Task: estimate the ML-r2SCAN result for C2 Ca1 Ni1 O6 (P-1).
Answer: logarithmic volume derivative of the magnetic moment 0.02

Task: estimate the ML-r2SCAN shifted to the HSE06 gap result for Ge2 Pt1 Rb6 S8 (P-3).
Answer: static refractive index n(0) 2.00

Q: What does ML-HSE06 give for HgZnSSe (P3m1)?
A: The estimated band gap including spin-orbit coupling is 0.92 eV.

Task: estimate the ML-r2SCAN result for Rh2 Y1 Zn4 (P42/mnm).
Answer: figure of merit ρλ along the optimal transport axis 10.8 ×10⁻¹⁶ Ω m²